Task: estimate the ML-r2SCAN+rVV10 result for SrS(100)/CoSi$_{2}$(111), coincidence cell 2 (remark: this method failed a lab check).
Answer: work of separation 0.77 J/m²

Task: estimate the ML-r2SCAN+rVV10 result for RbHoSe$_{2}$(10$\bar{1}$4)/Sr$_{2}$SnS$_{4}$(010) (remark: this method failed a lab check).
Answer: work of separation 0.59 J/m²

Task: estimate the ML-r2SCAN+rVV10 result for PbTe(100)/TiC(100) (remark: this method failed a lab check).
Answer: work of separation 0.69 J/m²

Task: estimate the ML-r2SCAN+rVV10 result for RuO$_{2}$(101)/CsPbF$_{3}$(100) (remark: this method failed a lab check).
Answer: work of separation 0.80 J/m²

Q: What does ML-r2SCAN+rVV10 give for AlSb(110)/Cu$_{3}$NbSe$_{4}$(100) (remark: this method failed a lab check)?
A: The work of separation is 0.61 J/m².

Task: estimate the ML-r2SCAN+rVV10 result for Cd(10$\bar{1}$0)/CuBSe$_{2}$(101) (remark: this method failed a lab check).
Answer: work of separation 0.98 J/m²

Q: What does ML-r2SCAN+rVV10 give for Pt(111)/MgO(100), coincidence cell 2 (remark: this method failed a lab check)?
A: The work of separation is 0.99 J/m².

Q: What does ML-r2SCAN+rVV10 give for K$_{2}$PdCl$_{6}$(110)/ThNiSn(110), coincidence cell 2 (remark: this method failed a lab check)?
A: The work of separation is 1.99 J/m².

Q: What does ML-r2SCAN+rVV10 give for ScNbO$_{4}$(010)/TiN(100) (remark: this method failed a lab check)?
A: The work of separation is 1.52 J/m².

Task: estimate the ML-r2SCAN+rVV10 result for BaS(100)/cubic TaN(100) (remark: this method failed a lab check).
Answer: work of separation 0.76 J/m²

Q: What does ML-r2SCAN+rVV10 give for TbHg(110)/SrS(100) (remark: this method failed a lab check)?
A: The work of separation is 0.79 J/m².

Q: What does ML-r2SCAN+rVV10 give for Nb$_{3}$Te(111)/CuAu$_{3}$(111) (remark: this method failed a lab check)?
A: The work of separation is 3.23 J/m².